Estimates, from a fitted model

Each compound, then its ML-estimated elastic constant C44 [GPa]
Mg2Zn3F10 = 48.5
P-3m1 K3Cr2NaSe8 = 7.8
zirconium tin carbide (ZrSn0.564C0.376) = 86
Cd2CuGa3PrY2 = 51
Zn0.3Cl0.7 = 7.3
intermetallic Ta0.93Re0.07 = 85
Dy3Ge2Ru6 (Im-3m, cubic) = 64
lithium calcium iodide (LiCa3I7) = 7.5
strontium selenide (SrSe12) = 8.8
Ba3Ga12Nd2O28Ti2 = 52
V3Si0.8Au0.2 = 92
Mg0.94Mn0.06O2H2 = 22.7
CaNiO9Ti3Zn = 89
WO2.17F0.83 = 34.3
potassium calcium cobalt fluoride (K2Ca3CoF10) = 26.8
Br6Rb2Se (Fm-3m, cubic) = 9.4